Learned estimates of DFT results for known or invented materials (not calculations):

[ML-r2SCAN+U] Ba₃Nb₂Ni₂Se₉SO₄ [No. 119]: modulus of elasticity = 43.7 GPa
[ML-DFT (r2SCAN)] Sc4GePSe2 [P2/m]: modulus of elasticity = 147 GPa